Estimates for ideal, clean interfaces

Ni(001) on Ti2N(110) (anti-rutile structure) / surrogate r2SCAN+rVV10 (remark: this method has passed no lab check, and failed one on pairs that react) / interfacial cleavage energy 4.22 J/m²
R-3m PtCoO2(01-12) on Fm-3m ThN(111) / surrogate r2SCAN+rVV10 / work of separation (WoS) 4.55 J/m²